Estimates, from a fitted model

For each compound: ML-estimated thermal conductivity k [W/m·K]; ML-estimated microhardness [GPa]; ML-estimated volume per atom [Å³]; ML-estimated coefficient of linear thermal expansion [10⁻⁶/K]; ML-estimated volume modulus [GPa]
LiAlGe3O8 = 3.4 8.7 12.0 5.9 100
Al0.3ZnIn1.7Te4 (aluminum zinc indium telluride) = 1.6 1.82 33 9.3 32
KGdO2 (potassium gadolinium oxide) = 4.8 3.49 16.7 14.0 80
NbCoGe (niobium cobalt germanide) = 7.4 9.4 14.1 9.3 200
AsBaHMnO5 [P2_12_12_1] = 1.7 3.34 13.3 13.0 62
RbCrS2 (rubidium chromium sulfide) = 2.3 3.03 21 13.9 61
CeCsSSe = 1.1 1.62 34 16.4 35
Lu3In5O12 [Ia-3d] = 6.9 10.3 13.2 8.2 170